Y2Sc3In25Ni5 in P-6m2, neutral Ni vacancy, Ni-rich
functional: ML-r²SCAN
formation energy: 0.60 eV

Pt2PSi2 in P6_3/mmc, #194, neutral Va_{Pt} center, platinum-rich environment
functional: ML-r²SCAN
formation energy: 2.10 eV

KS in P212121, neutral S vacancy, S-rich
functional: ML-r2SCAN+rVV10
formation energy: 1.14 eV

IrAsO5 in C2/c, #15, neutral Va_{As} center, arsenic-rich environment
functional: ML-r²SCAN
formation energy: 6.76 eV

PbGe9O20 in C2/m, #12, neutral Va_{Pb} center, lead-rich environment
functional: ML-r²SCAN
formation energy: 8.02 eV

Sr6CaHfB6O18 in R-3, #148, neutral Va_{Ca} center, calcium-rich environment
functional: ML-r²SCAN
formation energy: 10.88 eV

BeCuS2 in P21/c, neutral S vacancy, S-rich
functional: ML-r²SCAN
formation energy: 1.80 eV

CoScC2 in Amm2, #38, neutral Va_{C} center, carbon-rich environment
functional: ML-r²SCAN
formation energy: 1.33 eV

Li3BiZn2O6 in P42nm, neutral Li vacancy, Li-rich
functional: ML-r²SCAN
formation energy: 4.53 eV

Y5HfW2N8 in I4/mmm, neutral N vacancy, N-rich
functional: ML-r²SCAN
formation energy: 1.62 eV

HfSi2N4 in R-3m, #166, neutral Va_{N} center, nitrogen-rich environment
functional: ML-r²SCAN
formation energy: 4.09 eV

Ir4Hf6Cd in Cmcm, #63, neutral Va_{Ir} center, iridium-rich environment
functional: ML-r²SCAN
formation energy: 3.07 eV